Machine-learning estimates, not calculations

When W in interstitial configuration [+2] in SnO (P4/nmm) (tetragonal) is calculated with estimated HSE06, the migration enthalpy is 1.22 eV. When substitutional N on the O site next to one Lu atom in place of a host Si atom in ZrSiO4 (I41/amd) is calculated with surrogate HSE06 (remark: shallow levels aren't counted), the thermodynamic charge transition level (+2/+1) from the valence band is 1.7 eV. We ran ML-estimated HSE06 on B replacing an Y atom next to Ga replacing an O atom in bixbyite Y2O3 (remark: shallow levels aren't counted) and found that its (+5/+3) level measured from the valence band maximum is 1.67 eV. We ran ML-predicted HSE06 on an empty O lattice site immediately neighbouring Fe at an interstitial site in wurtzite ZnO (P63mc) and found that its binding energy (positive if they attract) (v_O(0) + Fe_i(+1) → v_O–Fe_i(+1)) is 0.54 eV. When a niobium atom occupying a gallium site paired with interstitial sodium in zinc-blende GaP is calculated with ML-HSE06, the binding energy for Nb_Ga(-1) + Na_i(+1) → Nb_Ga–Na_i(0) is 0.62 eV. When a complex of substitutional Sn on the Al sublattice and a missing Al atom in α-Al2O3 (R-3c) is calculated with ML-predicted HSE06 (remark: shallow levels aren't counted), the -1/-2 level relative to the VBM is 1.6 eV. We ran ML-predicted HSE06 on an I_N substitution paired with interstitial H in wurtzite GaN (P63mc) and found that its binding energy (positive if they attract) (Fermi level at the valence band's top) is -0.76 eV. When N-site I with an adjacent N vacancy in TaN (P-6m2) (WC-type) is calculated with surrogate r2SCAN, the migration enthalpy is 5.19 eV.